# Estimates from a network trained on simulations (not calculations)

formula, functional, remark, formation energy per atom [eV/atom]
melt-quenched amorphous Co0.28Fe0.16Nb0.11B0.45, ML-r²SCAN, a learned potential made the glass, -0.13
amorphous Ga74La22B4 oxynitride with 12% N, ML-r2SCAN+rVV10, a learned potential made the glass, -2.25
amorphous Ba37B36Si15Hf12 oxide, ML-r2SCAN+rVV10, a learned potential made the glass, -3.13
amorphous As20Ag10Sb70, ML-r2SCAN+rVV10, a learned potential made the glass, 0.13
amorphous Al48B31Sr21 oxide, ML-r2SCAN+rVV10, a learned potential made the glass, -3.07
"melt-quenched amorphous C-H (4 at.% H, balance C, density 2.351 g/cm³)", ML-r2SCAN+rVV10, a learned potential made the glass, 0.56
melt-quenched amorphous Ge0.32Sb0.31Te0.34Se0.03, ML-r2SCAN+rVV10, a learned potential made the glass, 0.08
amorphous Ag47Si23P18Ga12 oxide, ML-r2SCAN+rVV10, a learned potential made the glass, -1.93
melt-quenched amorphous Ag0.45Si0.12Sb0.43, ML-r2SCAN+rVV10, a learned potential made the glass, 0.23
melt-quenched amorphous La0.61Pb0.2Hf0.19O1.495, ML-r2SCAN+rVV10, a learned potential made the glass, -3.29
melt-quenched amorphous Si0.51B0.42P0.07O1.825, ML-r2SCAN+rVV10, a learned potential made the glass, -2.74
melt-quenched amorphous La0.35Al0.31Sn0.2Si0.14O1.67, ML-r2SCAN+rVV10, a learned potential made the glass, -3.07
melt-quenched amorphous Hf0.49Si0.35Sr0.16O1.84, ML-r2SCAN+rVV10, a learned potential made the glass, -3.42
amorphous In15Se54S31, ML-r2SCAN+rVV10, a learned potential made the glass, -0.12
melt-quenched amorphous Si0.8La0.11Hf0.09O1.945, ML-r2SCAN+rVV10, a learned potential made the glass, -3.12
amorphous Ge18Nb15Te55Se12, ML-r2SCAN+rVV10, a learned potential made the glass, -0.15